Estimates from a network trained on simulations for materials that may not exist (not calculations)

ML-r2SCAN+rVV10 with HSE06 band edges run on CsCl-type VTc(100)/SrGa2O4(101) [Pbcn] interface (remark: this method failed a lab check) finished: electron barrier = 0.50 eV
ML-r2SCAN+rVV10 with HSE06 band edges run on WC-type ZrTe(11-20)/tetragonal KN3(112) interface (remark: this method failed a lab check) finished: electron barrier = 1.83 eV
ML-r2SCAN+rVV10 with HSE06 band edges run on R-3m Sb(0001) on Pn-3m SiC2N4(100), fit 2 (remark: this method failed a lab check) finished: electron barrier = 3.03 eV
ML-r2SCAN+rVV10 with HSE06 band edges run on rhombohedral PdCoO2(01-12)/TiO2(101) [I41/amd] interface (remark: this method failed a lab check) finished: electron barrier = 0.28 eV
ML-r2SCAN+rVV10 with HSE06 band edges run on cubic ZrN(100)/tetragonal MnO2(110) interface (remark: this method failed a lab check) finished: electron barrier = 0.23 eV
ML-r2SCAN+rVV10 with HSE06 band edges run on fcc Cu(110)/zircon-type HfSiO4(101) interface, coincidence cell 2 (remark: this method failed a lab check) finished: electron barrier = 3.56 eV
ML-r2SCAN+rVV10 with HSE06 band edges run on Im-3m Nb(111) on R-3m SrZrN2(10-14) (remark: this method failed a lab check) finished: electron barrier = -0.27 eV
ML-r2SCAN+rVV10 with HSE06 band edges run on cubic AcH2(111)/SiC(110) [F-43m] interface (remark: this method failed a lab check) finished: electron barrier = 0.63 eV
ML-r2SCAN+rVV10 with HSE06 band edges run on rock-salt NbN(100)/cubic K2PtCl6(100) interface (remark: this method failed a lab check) finished: electron barrier = 0.74 eV
ML-r2SCAN+rVV10 with HSE06 band edges run on cubic Fe(111)/tetragonal TeO2(100) interface (remark: this method failed a lab check) finished: electron barrier = 1.82 eV
ML-r2SCAN+rVV10 with HSE06 band edges run on hexagonal La(0001)/tetragonal Sr2TiO4(001) interface (remark: this method failed a lab check) finished: electron barrier = -0.03 eV
ML-r2SCAN+rVV10 with HSE06 band edges run on cubic ScAl3(110)/cubic AlAs(110) interface, coincidence cell 2 (remark: this method failed a lab check) finished: electron barrier = 0.90 eV
ML-r2SCAN+rVV10 with HSE06 band edges run on TaN(10-11) [P-62m]/SiO2(100) [P41212] interface, coincidence cell 3 (remark: this method failed a lab check) finished: electron barrier = 3.00 eV
ML-r2SCAN+rVV10 with HSE06 band edges run on Fm-3m ThGe(100) on R-3m CsICl2(01-12) (remark: this method failed a lab check) finished: electron barrier = 1.36 eV
ML-r2SCAN+rVV10 with HSE06 band edges run on monoclinic Pd7Se2(001)/monoclinic Y2Si2O7(010) interface (remark: this method failed a lab check) finished: electron barrier = 3.64 eV
ML-r2SCAN+rVV10 with HSE06 band edges run on Fd-3m SrPd2(100) on Ia-3 In2O3(110) (remark: this method failed a lab check) finished: electron barrier = -0.31 eV